Surrogate-model predictions

[surrogate r2SCAN+rVV10] L12 ScRh3(100) grown on rhombohedral RbSmSe2(10-14) (remark: this method failed a lab check: work of separation): work of interfacial separation = 1.68 J m⁻²
[surrogate r2SCAN+rVV10] P42/mnm TaO2(100) on Pnma ScAlO3(100) (remark: this method failed a lab check: work of separation): work of interfacial separation = 2.16 J m⁻²
[surrogate r2SCAN+rVV10] monoclinic Ni3Sn4(20-1) grown on bcc Mo(111): work of interfacial separation = 3.61 J m⁻²
[surrogate r2SCAN+rVV10] orthorhombic Co2Si(100) grown on orthorhombic ScGe2(021): work of interfacial separation = 3.95 J m⁻²